Machine-learning estimates, not calculations

At the surrogate r²SCAN+rVV10 level, monoclinic Nb₂Se₃(10-1) grown on hexagonal ZnO(10-10) (remark: this method failed a lab check: work of separation) shows a work of separation per unit area of 0.65 J/m2.

At the surrogate r²SCAN+rVV10 level, orthorhombic Y₃Ge₅(001) grown on tetragonal TiAl₃(001) shows a work of separation per unit area of 2.56 J/m2.

According to surrogate r²SCAN+rVV10, Li(110) in contact with M′-fergusonite-type YTaO₄(−111) (remark: this method failed a lab check: a work of adhesion's change between two substrates) has an interface separation energy of 1.2 J/m2.

According to surrogate r²SCAN+rVV10, Fm-3m Au(111) on I-42m Zr3GeO8(101) (remark: this method failed a lab check: work of separation) has a work of separation per unit area of 0.95 J/m2.

According to surrogate r²SCAN+rVV10, monoclinic Te₂O₅(001) grown on rhombohedral GaF₃(01-12) has a work of separation per unit area of 1.59 J/m2.

According to surrogate r²SCAN+rVV10, orthorhombic Co₂Si(001) grown on cubic LuS(100) has a work of separation per unit area of 2.86 J/m2.

At the surrogate r²SCAN+rVV10 level, fcc Pd(100) grown on orthorhombic KNbO₃(100) (remark: this method failed a lab check: work of separation) shows a work of separation per unit area of 0.53 J/m2.

At the surrogate r²SCAN+rVV10 level, orthorhombic BaSiO₃(001) grown on orthorhombic Ca₂SnO₄(010) shows a work of separation per unit area of 1.53 J/m2.

According to surrogate r²SCAN+rVV10, hexagonal FeSn(0001) grown on hexagonal BeO(10-10) (remark: this method failed a lab check: work of separation) has a work of separation per unit area of 1.22 J/m2.

At the surrogate r²SCAN+rVV10 level, orthorhombic Ir₂Si(010) grown on cubic Cu₃TaSe₄(100) (remark: this method failed a lab check: work of separation) shows a work of separation per unit area of 1.32 J/m2.

According to surrogate r²SCAN+rVV10, AlB2-type ThNi₂(10-10) grown on tetragonal CoPt(001) has a work of separation per unit area of 4.57 J/m2.

At the surrogate r²SCAN+rVV10 level, orthorhombic PdGe(101) grown on monoclinic TaAs₂(20-1) shows a work of separation per unit area of 1.95 J/m2.